Machine-learning estimates, not calculations

C (space group Fd-3m), As_i with charge -1, diamond-cubic
functional: ML-HSE06
rate-limiting migration barrier: 4.53 eV

germanium, Be on the Ge sublattice and P occupying one Ge site side by side
functional: ML-predicted HSE06
binding energy, neutral complex from neutral partners: 1.49 eV

HfZrO4 (space group Pc), Al_Zr-W_Hf complex, an ordered alloy
functional: ML-estimated HSE06
binding energy associated with Al_Zr(0) + W_Hf(+2) → Al_Zr–W_Hf(+2): 0.35 eV

wurtzite GaN, barium in place of one gallium atom next to a nitrogen vacancy
functional: ML-estimated HSE06
complex binding energy with E_F at the conduction band's bottom: 2 eV

monoclinic HfO2, single Ag atom replacing Hf and Fe occupying one Hf site side by side
functional: ML-HSE06
binding energy (Fermi level at mid-gap): -0.41 eV

ZrSiO4 (space group I41/amd), vacancy-assisted Te on O sites (with V_O) in charge state +2, zircon-type
functional: ML-predicted r2SCAN
hopping barrier for long-range diffusion: 3.3 eV

wurtzite ZnO (space group P63mc), single Li interstitial as a nearest neighbour of Nb at a site normally held by Zn
functional: ML-HSE06
remark: shallow levels aren't counted
+4/+3 level, VBM-referenced: 1.14 eV

MgO (space group Fm-3m), 1NN complex of B substituting for Mg with Ge on the Mg sublattice
functional: estimated HSE06
association energy for B_Mg(0) + Ge_Mg(-2) → B_Mg–Ge_Mg(-2): 2.33 eV

Cu2O (space group Pn-3m), 1NN complex of C occupying one O site with substitutional Li on the Cu site
functional: ML-estimated HSE06
energy gain upon C_O(-2) + Li_Cu(0) → C_O–Li_Cu(-2): -0.45 eV

diamond cubic Si, Al on Si's site next to Ga on Si's site
functional: surrogate HSE06
remark: shallow levels aren't counted
transition level above valence band (-1/-2): 0.85 eV

zinc-blende GaAs (space group F-43m), Ba on Ga's site next to interstitial Ni
functional: ML-estimated HSE06
binding energy of the complex formed via Ba_Ga(0) + Ni_i(+1) → Ba_Ga–Ni_i(+1): 0.67 eV

2H-WSe2 (space group P63/mmc), Al_W-C_Se pair
functional: ML-estimated HSE06
binding energy (positive if they attract) (Fermi level at the valence band's top): 0.5 eV

anatase TiO2, interstitial Fe atom and one Nb atom in place of a host Ti atom on neighbouring sites
functional: estimated HSE06
association energy for Nb_Ti(+1) + Fe_i(+1) → Nb_Ti–Fe_i(+2): -0.16 eV

A-La2O3, substitutional Al on the La sublattice next to C substituting for La
functional: surrogate HSE06
remark: shallow levels aren't counted
+1/-1 charge-state transition energy above the VBM: 4.03 eV

bixbyite In2O3 (space group Ia-3), iron replacing an indium atom paired with a gallium atom occupying an indium site
functional: ML-estimated HSE06
remark: shallow levels aren't counted
ε(+1/0) − E_V: 0.6 eV

wurtzite AlN, C_N substitution next to a Zn_Al substitution
functional: surrogate HSE06
remark: shallow levels aren't counted
+3/+2 charge-state transition energy above the VBM: 0.95 eV

cubic ZnTe, S_Te-W_Zn complex
functional: surrogate HSE06
binding energy (positive if they attract) (S_Te(0) + W_Zn(+2) → S_Te–W_Zn(+2)): 0.24 eV

ZnS, Ta_Zn + V_Zn complex in charge state +1, zinc-blende
functional: ML-r2SCAN
long-range migration barrier: 1.8 eV

Ag (space group Fm-3m), Ba hopping via vacancies, fcc, on Ag's site, paired with a vacancy of Ag
functional: estimated r2SCAN
migration energy: 1.09 eV

zinc-blende AlAs, Ga on As's site next to interstitial H
functional: ML-predicted HSE06
Fermi-level-dependent binding energy at the conduction band's bottom: -0.64 eV

bulk 2H-MoS2, Hf on Mo's site next to interstitial O
functional: ML-HSE06
binding energy of the -1 complex: 0.32 eV

rhombohedral LaAlO3 (space group R-3c), nearest-neighbour configuration of the Si-on-Al substitution and the Ti-on-Al substitution
functional: ML-predicted HSE06
E_B (neutral): 0.08 eV

4H-SiC, P_Si-Ni_i complex
functional: ML-estimated HSE06
remark: shallow levels aren't counted
transition level for +1/0 relative to the VBM: 2.35 eV

monoclinic ZrO2 (space group P21/c), O_i defect and Sr substituting for Zr on neighbouring sites
functional: estimated HSE06
complex binding energy for total charge -2: 0.62 eV

low quartz (SiO2), nearest-neighbor pair of S substituting for O and As on the O site
functional: ML-predicted HSE06
charge-conserving binding energy for As_O(+2) + S_O(+1) → As_O–S_O(+3): 1.11 eV

CdTe, +2 state of diffusing W interstitials, zinc-blende
functional: estimated r2SCAN
migration energy: 0.96 eV

romarchite (SnO), Cu at an interstitial site and one B atom in place of a host Sn atom on neighbouring sites
functional: estimated HSE06
reaction energy gain for B_Sn(-1) + Cu_i(+1) → B_Sn–Cu_i(0): 0.89 eV

SiGe, ordered as zinc blende (the real alloy is random), Lu in place of one Ge atom next to Pd in place of one Si atom
functional: estimated HSE06
remark: shallow levels aren't counted
transition level above valence band (0/-1): 0.54 eV

Al2O3, diffusing Ni interstitials in charge state +1, corundum
functional: estimated r2SCAN
migration barrier: 1.96 eV

InGaZnO4 (space group P2/m), Y_Zn substitution next to the zinc vacancy, an ordered alloy
functional: ML-HSE06
binding energy (positive if they attract) (Fermi level at mid-gap): 1.07 eV

zinc-blende GaP, nearest-neighbour pair of one Cu atom in place of a host Ga atom and Cd occupying one Ga site
functional: surrogate HSE06
remark: shallow levels aren't counted
-2/-3 ionization level above the VBM: 1.24 eV

sinoite (Si2N2O), substitutional As on the Si site and a vacancy left by a missing O atom on neighbouring sites
functional: ML-predicted HSE06
remark: shallow levels aren't counted
ε(-1/-2) measured down from the conduction band edge: 0.9 eV